Estimated by a model fitted to DFT

ML-predicted r²SCAN+rVV10 gives P-6m2 LiPd(10-10) on F-43m CuBr(100) (remark: this method failed a lab check: work of separation) a work of separation W$_{sep}$ of 1.55 J m-2.